{"formula": "Rb3BiSi2O7", "sg": "P63/mcm", "case": "neutral oxygen vacancy, O-rich conditions", "xc": "ML-r2SCAN", "ΔEf [eV]": 5.26}